The following values are all machine-learning estimates of the named functional's results, rather than calculations or measurements. Some random noise has been added.

Turning to interstitial B at the interface that Si(111) forms with Mo (remark: an idealized interface), the ML-estimated r2SCAN interface segregation energy amounts to -4.55 eV.
Method: ML-estimated r2SCAN; property: dopant segregation energy; structure: interstitial Na at the interface between MoSi2 and Ge(001) (remark: an idealized interface); value: -2.07 eV.
We report the ML-estimated HSE06 neutral-state binding energy for In0.5Ga0.5As, with In and Ga in alternate (001) planes (the real alloy is mostly random) containing Cl on the As sublattice and a vacancy on the In sublattice as nearest neighbours as 1.8 eV.
The ML-estimated r2SCAN+rVV10 functional places the interfacial work of separation (both surfaces relaxed, impurity retained by the one that binds it more strongly) for Ta(110) in contact with B-type pentoxide-type Nb2O5(111) across an interface containing 1.1e15 atoms/cm² of S (remark: this method failed a lab check: a work of adhesion's change between two substrates) at about 0.5 J/m2.
System: MgF2(101) (rutile structure) coated with Rh(111), with H at a dose of 1.1e15 cm^-2 at the boundary (remark: not checked against measurements); functional: ML-estimated r2SCAN; relaxed adhesion energy (work per area to split the interface, minimized over which surface keeps the impurity): about 0.0 J/m2.
Modelling the As_Si substitutional defect at the interface of Si(111) with an overlayer of Hf5Ge3 (remark: an idealized interface) with ML-estimated r2SCAN, one finds that the segregation energy (best interface site versus semiconductor bulk, negative values favour pile-up) is -1.10 eV.
If ML-estimated r2SCAN is used for a substitutional S atom at the plane of contact between YIn3 (relaxed from COD 1539399) and Si(001) (remark: an idealized interface), the resulting energy of segregation (dopant at the optimal interface site minus dopant in the semiconductor) is -2.8 eV.
System: the defect in germanium made by adding a single vanadium interstitial to a vacancy decorated with two Sn on adjacent substitutional sites (remark: all defects neutral); functional: ML-estimated HSE06; interstitial trapping energy: about 2.1 eV.
For the first-neighbour pair formed by a single Mo atom replacing Ce and substitutional H on the O site in CeO2, the ML-estimated HSE06 binding energy (cost of moving the two defects far apart, all species neutral) is 0.06 eV.
The ML-estimated r2SCAN value of the segregation energy (best interface site versus semiconductor bulk, negative values favour pile-up) for one Ru atom in an interstitial position at the junction of Ti2N (relaxed from COD 1100031) and Ge(111) (remark: an idealized interface) is -2.3 eV.
For the O interstitial at the interface that Si(110) forms with FeCo2Si (remark: an idealized interface), the interface segregation energy at the ML-estimated r2SCAN level of theory is -0.6 eV.
Checked the ML-estimated r2SCAN best-site segregation energy (interface minus semiconductor interior) for substitutional B at the junction of Mg (hcp) and SiGe(001) (remark: an idealized interface) and got -0.72 eV.
For the nearest-neighbour pair of H on the Ge sublattice and Te substituting for Ge in germanium, the pair binding strength (energy by which the neutral pair lies below its separate neutral constituents) at the ML-estimated HSE06 level of theory is 2.2 eV.
The value we adopt for the ML-estimated r2SCAN interface segregation energy (referenced to the dopant inside the semiconductor, negative if the best interface site attracts it) of amorphous Hf2La2O7 on Si(001) with the Li_i defect at the interface (remark: an idealized interface; a learned potential made the glass) is -1.9 eV.
